ML estimates for real and hypothetical materials (not first-principles results).

## amorphous Al92N8 at 2.351 g/cm³
ML-r2SCAN+rVV10 results
remark: a learned potential made the glass
E: 107 GPa

## PbZrxSn1−xO3 (x = 0.75)/KTaO3 heterojunction, coherently strained to (001)-oriented KTaO3
an ML model of a dielectric-dependent hybrid + spin-orbit coupling results
remark: this method failed a lab check
valence band lineup (PbZr0.75Sn0.25O3 measured from KTaO3): 0.87 eV

## KSr4EuYAlB6O18 (P1, #1)
ML-r2SCAN results
bulk modulus B: 90 GPa

## LaxY1−xScO3 (x = 0.5)/PbHfxTi1−xO3 (x = 0.5) heterojunction, coherently strained to (001)-oriented KNbO3
an ML model of a dielectric-dependent hybrid + spin-orbit coupling results
remark: this method failed a lab check
conduction band lineup (PbHf0.5Ti0.5O3 measured from La0.5Y0.5ScO3): -2.17 eV

## Pd12ZnAl3Eu8 (P63/mmc, #194)
ML-r2SCAN results
bulk modulus B: 79 GPa

## GaSiO6Sb (C2, #5), neutral vacant oxygen site (Va_{O}), O-rich
ML-HSE06 results
E_f: 2.69 eV

## a-Al0.8B0.2O1.5 gate dielectric on GaN
ML-r2SCAN with hybrid band edges results
remark: a learned potential made the glass; this method failed a lab check
conduction-edge offset (barrier for electrons): 3.06 eV

## amorphous SiO2–HfO2 dielectric stack incorporating a layer of Ho–Sc–O with cation fractions of 50% Ho and 50% Sc
ML-r2SCAN results
remark: a learned potential made the glass; this method failed a lab check; the HfO2 is largely crystalline
threshold-voltage change (ΔV_TH): -0.247 V